Machine-learning estimates for possibly hypothetical materials (not first-principles results)

Task: estimate the ML model of a learned potential result for Ge–Sb–Te–S glass (32 at.% Ge, 14 at.% Sb, 40 at.% Te and 14 at.% S).
Answer: density 5.19 g/cm³

Q: What does ML-r2SCAN with HSE06 band edges give for N replacing O in In(SeO3)(OH) (space group No. 2) (remark: further charges may be stable)?
A: The transition level above valence band (0/-1) is 2.28 eV.

Task: estimate the ML-r2SCAN with HSE06 band edges result for Sn replacing Ge in Ag2BeGeS4 (space group No. 82) (remark: further charges may be stable).
Answer: transition level above valence band (0/-1) 2.43 eV

Q: What does ML-r2SCAN+rVV10 give for BiSc3Se6 (space group No. 5)?
A: The predicted band gap is 1.33 eV.